Estimates, from a fitted model

Columns: ML-estimated fundamental band gap [electron volts]; ML-estimated melting point [kelvins]
IrCuNd<sub>2</sub>S<sub>6</sub> 1.08 1564
Eu<sub>0.83</sub>Ge<sub>0.2</sub>Se<sub>0.8</sub>S<sub>0.17</sub> 1.60 1623
Nd4S1.8O1.2N2 2.21 1941
K2Ge(PS3)2 2.42 772
B<sub>8</sub>Si<sub>6</sub>Sr 1.21 1875
CoTiSm<sub>2</sub>O<sub>6</sub> 1.80 2056
Al2Ba2O3Te2 3.19 1628
AlCsSe<sub>2</sub> 3.70 1139
AgZrKS<sub>3</sub> 1.88 1252
Pb<sub>0.99</sub>In<sub>0.01</sub>S 0.45 1362
Ca<sub>2</sub>FeCl<sub>0.75</sub>F<sub>0.25</sub>O<sub>3</sub> 2.24 1629
In<sub>2</sub>Ag<sub>2</sub>GeSe<sub>5.95</sub>S<sub>0.05</sub> 1.56 1032
NiO4Rh2 1.78 1713
Bi0.4Sb3.6H2SeO10 3.00 991
Ba<sub>0.97</sub>Sr<sub>0.03</sub>Te (No. 225) 3.29 1974
Ni<sub>3</sub>Br<sub>2</sub>O<sub>8</sub> 3.45 1123